Learned estimates of DFT results for known or invented materials (not simulated directly):

ML-r2SCAN gives MgSiAs2 [Pna21] a density-of-states mass md* for holes of 0.8 m_0.
ML-r2SCAN+rVV10 and r2SCAN predicts that Cs2CuPdF6 [I4/mmm] has an electron effective mass including polaronic renormalisation of 4 m_0.
ML-r2SCAN gives Au3ZnAl [Cmcm] a ρλ along the worst axis of 13 ×10⁻¹⁶ Ω m².
ML-r2SCAN+SOC gives K2CeBr4Cl2 [C2/m] a spin-orbit-induced spin splitting in the conduction band of 0 meV.